Surrogate-model predictions

We ran ML-predicted r2SCAN+rVV10 on indium phosphide (111)B covered by scandium monosilicide (010) (remark: this method failed a lab check: work of separation) and found that its work per unit area to separate the interface into two free surfaces is 1.83 J m⁻².